Y$_4$Rh$_3$Au intermetallic [P4/mmm, #123] by ML-r2SCAN => plasma frequency 5.03 eV
AlScTeS [R3m, #160] by ML-r2SCAN => plasma frequency 1.14 eV